These calculated values have been blurred a little, so none is exact.

The energy to transfer the dopant from the Si0.5Ge0.5 interior to the interface that approximate DFT (r2SCAN) assigns to an interfacial S_Ge or S_Si defect in the Si0.5Ge0.5/Si(111) heterostructure (0.65·10¹⁴ at./cm²) (remark: the alloy is an ordered stand-in) is about -0.1 eV.
What does approximate hybrid DFT (HSE06) give for the pairing energy (neutral pair from neutral constituents, energy cost of separating the pair) of the tantalum–strontium complex (Ta(Hf)–Sr(Hf)) in hafnium zirconate (Pc, #7, atomically ordered alloy)? about 3.95 eV.
The approximate DFT (r2SCAN) functional places the metastable acceptor level (0/-) above E_v for the vacancy–cadmium complex (Va(Ga)–Cd(Ga)) in cubic gallium monophosphide (remark: Cd_Ga–v_Ga(0) can rearrange into a lower defect; the host may rearrange around Cd_Ga–v_Ga(0); Cd_Ga–v_Ga can rearrange into a lower defect) at 0.96 eV.
When a BN/WSi2N4 heterobilayer (remark: this method failed a lab check: barrier for holes) is treated with approximate r2SCAN+rVV10 with HSE06 band edges, the VBM of WSi2N4 relative to BN is about 0.95 eV.
The short answer is that the approximate HSE06 + SOC VBM of InP relative to InAs0.6875P0.3125 for InP/InAs1−xPx (x = 0.3125) on a (001) AlP0.3125Sb0.6875 substrate is -0.27 eV.
Result for the scandium–fluorine complex (Sc(Hf)–F(O)) in hafnium(IV) oxide (Pca2_1, #29), approximate hybrid DFT (HSE06) level, pairing energy (neutral pair from neutral constituents, energy cost of separating the pair): 5.6 eV.
We report the approximate DFT (r2SCAN) ΔE (substituting for Ge in bulk Si0.25Ge0.75, relative to the main interface site) for Zn substituting for Ge or Si at the interface of Ge grown on Si0.25Ge0.75(001) (1.59·10¹⁴ at./cm²) (remark: the alloy is an ordered stand-in) as 0.21 eV.
Result for tin substituted for germanium or silicon at the interface of Ge grown on Si(111) (1.95·10¹⁴ at./cm²), approximate hybrid DFT (HSE06) level, impurity energy in bulk germanium relative to bulk silicon: about 0.1 eV.
For LuTl on amorphous ZrO2 (remark: a learned potential made the glass), the approximate DFT (r2SCAN) work of separation W_sep without relaxation is about 3.05 J m-2.
The predicted upper limit on E_mig for 3D diffusion for vacancy-assisted diffusion of substitutional tin on aluminum sites in aluminium nitride (P6_3mc, #186, wurtzite, 2- charge state), using approximate DFT (r2SCAN), is about 2.72 eV.
Approximate r2SCAN+rVV10 | a monoclinic Nb2Se3(10-1)/rhombohedral Bi2Se3(0001) junction (remark: this method failed a lab check: work of separation) | work of separation | 0.13 J m-2
For a system consisting of a PtSeS/MoTeS heterobilayer, the approximate r2SCAN+rVV10 with HSE06 band edges CBM of PtSeS relative to MoTeS is about 0.1 eV.
